These calculated values have been blurred a little, so none is exact

## α-Al2O3, Mg on Al's site next to interstitial H
approximate HSE06 results
+2/0 thermodynamic level below the CBM: 7.05 eV